Rough figures, taken from calculations and perturbed at random

[approximate HSE06] hafnon, HfSiO4, N on O's site next to Si on Hf's site: location of ε(0/-1) above the valence band edge = 1.94 eV
[approximate HSE06] bixbyite In2O3, single N atom replacing O with the V_In defect as its nearest neighbour (remark: N_O(+5) may not be converged; v_In(+2) can rearrange into a lower defect; the host may rearrange around v_In(+2)): binding energy with the Fermi level at the host's own trapped hole's level = 4.03 eV
[approximate HSE06] w-AlN, Be on Al's site next to Ti on Al's site: depth of the 0/-1 level below the CBM = 1.88 eV
[approximate HSE06] 4H-SiC (P63mc), S on C's site next to interstitial C (remark: S_C–C_i(0) has rearranged away from the named sites): binding energy (positive if they attract) (between neutral defects) = 2.74 eV
[approximate HSE06] argutite (GeO2), Ga_Ge-V_O pair: binding energy (positive if they attract) (between neutral defects) = 3.47 eV
[approximate HSE06] theta-Al2O3, first-neighbour pair formed by substitutional N on the O site and substitutional N on the O site: reaction energy gain for N_O(0) + N_O(0) → N_O–N_O(0) = 2.06 eV
[approximate HSE06] monoclinic ZrO2 (P21/c), Al on Zr's site next to Ca on Zr's site (remark: the host may rearrange around Al_Zr–Ca_Zr(-1); the host may rearrange around Ca_Zr(0)): stabilization energy of the pair in Al_Zr(-1) + Ca_Zr(0) → Al_Zr–Ca_Zr(-1) = 1.13 eV
[approximate HSE06] alpha-GaN, complex of substitutional C on the Ga sublattice and Ge at a Ga site (remark: at or just beyond a band edge in HSE06): +1/0 level, VBM-referenced = 3.3 eV